Machine-learning estimates for materials that may not exist

[ML-DFT-r2SCAN] Ba₃Mn₄Al₁₈Fe₅Ir₃ [I4mm]: unscreened Drude plasma energy = 2.0 eV
[ML-r²SCAN with HSE06 band edges] TiPt₈ contact to 3C-SiC (100) (remark: this method failed a lab check): Schottky barrier to the valence band = 1.5 eV
[ML-DFT-r2SCAN] Na3F2Cl [Immm]: estimated band-gap energy (incl. SOC) = 6.2 eV
[ML-r²SCAN+rVV10] BaUTe₆H [P-6m2]: imaginary part of the dielectric function at 633 nm = 7
[ML-r²SCAN + SOC] chalcopyrite BeSiP₂: E_g (r2SCAN+SOC) = 1.5 eV
[ML-DFT-r2SCAN] PmUTa3 [P-1] (remark: 4f moments left out): unsigned degree of spin polarisation at E_F = 0 %
[ML-DFT-r2SCAN] indium copper plutonium arsenide InCuPuAs₃ [Cmcm]: estimated band-gap energy (incl. SOC) = 0.0 eV
[ML-r²SCAN with HSE06 band edges] copper zirconium vanadium oxide CuZrV₂O₈ [I-4m2], vacancy on the vanadium sublattice, defect formation energy minimized over growth conditions (remark: further charges may be stable): formation energy (charge 0, Fermi level at VBM) = 5.8 eV
[ML-DFT-r2SCAN] C₅H₁₁N [P2₁/c]: hole DOS effective mass = 7 m0
[ML-HSE06 + SOC] Cd₀.₀₆₂₅Mg₀.₉₃₇₅Se/GaAs₀.₄₃₇₅Sb₀.₅₆₂₅ interface on In₀.₅₅Ga₀.₄₅As(001): estimated bandgap of Cd₀.₀₆₂₅Mg₀.₉₃₇₅Se = 3.4 eV
[ML-r²SCAN+rVV10] potassium cadmium telluride K₂CdTe₂ [Ibam]: electron mass parallel to the c-axis = 0.3 m0
[ML-r²SCAN shifted to the HSE06 gap] lead yttrium sulfide PbY₂S₄ [Pnma]: threshold energy for direct absorption of 10 per micrometer = 3.7 eV
[ML-DFT-r2SCAN] K-Fe-Pd-Ru compound KFe₃PdRu₃ [R3]: imaginary part of the dielectric function at 633 nm = 28
[ML-DFT-r2SCAN] Ta-Ti-Pd-Pt compound Ta₂Ti₂Pd₈Pt₃ [C2/m]: C13 = 150 GPa
[ML-DFT-r2SCAN] Y-Ti-Cu-Pd compound Y₂Ti₃CuPd₅ [P-4m2]: interband ε_2 at 1.25 eV = 28
[ML-r²SCAN+U and HSE06] MgCo₃Si₄O₁₂ [P2₁2₁2₁]: normal-incidence reflectance below the band gap = 0.07
[ML-DFT-r2SCAN] MnPd₇Sb₂P₂ [C2/m]: absorption cross section per particle volume (C_abs/V) for a small sphere immersed in water, 700 to 1350 nm = 4.6 μm²/μm³
[ML-DFT-r2SCAN] calcium tantalum lead sulfide Ca₄Ta₇Pb₃S₉ [Amm2]: solar absorptivity of the opaque material = 59 %
[ML-r²SCAN+rVV10] C₇H₄Cu₂N₆ [P2₁2₁2₁]: incompressibility K = 24 GPa
[ML-DFT-r2SCAN] Ni-Au-Sn compound NiAuSn [P6₃/mmc]: ρ = 13 g cm⁻³
[ML-DFT-r2SCAN] Ca5Si2As [I4/mcm]: luminous transmittance T_lum for a 10 nm thin film = 30 %
[ML-DFT-r2SCAN] Y2CuSb4 [P-4m2]: hyperbolic window width = 0.19 eV
[ML-r²SCAN shifted to the HSE06 gap] RaSiP₂ [C2/c]: long-wavelength refractive index = 2.8
[ML-DFT-r2SCAN] Zr2Ta4S [P4/nmm]: avg. Im ε_inter for λ from 800 to 2500 nm = 46
[ML-r²SCAN + SOC] CsP₃O₆(TeO₃)₂ [P6₃]: conduction-band spin splitting = 13 meV
[ML-DFT-r2SCAN] TiGaSn [F-43m], (110) surface, from the bulk band edges: electron affinity (EA) = 3.9 eV
[ML-r²SCAN+rVV10 with HSE06 band edges] strontium beryllium zinc phosphide Sr₃BeZnP₁₉ [P1], antisite beryllium on the zinc sublattice, defect formation energy minimized over growth conditions (remark: further charges may be stable): formation energy (charge +1, Fermi level at VBM) = 0.3 eV
[ML-DFT-r2SCAN] gallium titanium oxide Ga₄TiO₈ [C2/m], calculated at 300 K: constant-volume heat capacity = 2.7 MJ/(m³ K)
[ML-DFT-r2SCAN] NaSbO₃ [R-3], calculated at 300 K: phonon frequency below which 90% of the heat is carried = 189 1/cm
[ML-r²SCAN+rVV10] tungsten diselenide (0001)/titanium diboride (0001) junction: shortest nearest-neighbor distance across the interface = 2.5 Å
[ML-DFT-r2SCAN] Ru-Rh compound Ru₃Rh₁₃ [Amm2]: luminous transmittance T_lum for a 10 nm thin film = 8.2 %
[ML-DFT-r2SCAN] Ga3Rh2Al18 [Fd-3m], neutral Rh vacancy, Rh-rich: ΔM_tot = 0.0 μB